# Values estimated by a neural network for possibly hypothetical materials

At the ML-r2SCAN+rVV10 and r2SCAN level, Sr2MgSbAs (space group Cmc21, No. 36) shows a magnitude of d_h of 1.55 pC/N. At the ML-r²SCAN level, wurtzite LiCl shows a magnitude of d_h of 1.28 pC/N. According to ML-r2SCAN and HSE06, AgNdCu2F8 (silver neodymium copper fluoride) (space group I422, No. 97) has a magnitude of d_h of 0.00 pC/N. According to ML-r2SCAN+U and HSE06, Al2InRhO6 (aluminum indium rhodium oxide) (space group R3, No. 146) has a magnitude of d_h of 1.40 pC/N. According to ML-r2SCAN+U and HSE06, NiGe(AsO4)2 (space group R3, No. 146) has a magnitude of d_h of 0.35 pC/N. At the ML-r²SCAN level, CaBi2HfO6 (calcium bismuth hafnium oxide) (space group R3, No. 146) shows a magnitude of d_h of 33.99 pC/N. At the ML-r2SCAN+rVV10 and r2SCAN level, Mg4Sn3Hg2Se11S (space group R3m, No. 160) shows a magnitude of d_h of 2.03 pC/N. According to ML-r²SCAN, SrPtTeO6 (space group P312, No. 149) has a magnitude of d_h of 0.00 pC/N. At the ML-r²SCAN level, ordered BeSnAs0.5P1.5 (space group C2, No. 5) shows a magnitude of d_h of 0.35 pC/N. At the ML-PBEsol+U level, Li5V3O7 (lithium vanadium oxide) (space group P1, No. 1) shows a magnitude of d_h of 1.67 pC/N. At the ML-r²SCAN level, Cu3VSe2S2 (space group Cmm2) shows a magnitude of d_h of 0.66 pC/N. According to ML-r²SCAN, GaCuIn2S4 (gallium copper indium sulfide) (space group I-42m, No. 121) has a magnitude of d_h of 0.28 pC/N.